Approximate values from a learned model for materials that may not exist (not first-principles results).

We ran ML-HSE06 hybrid DFT on SrY2Si2O8 (space group P-3) and found that its reflectance below the gap is 0.0640. We ran ML-r2SCAN meta-GGA on ScIr2Hf9 (space group I41/amd) and found that its absorption of a small sphere in water (400 to 700 nm) is 15.2 μm²/μm³. We ran ML-r2SCAN meta-GGA on the BaMg2F6 (10-11) surface (space group P-31m) and found that its predicted gap at face is 7.01 eV. When RbCoRhF6 (space group P312) (evaluated at temperature T = 300 K) is calculated with ML-r2SCAN+U, the lattice thermal conductivity is 2.11 W/(m K).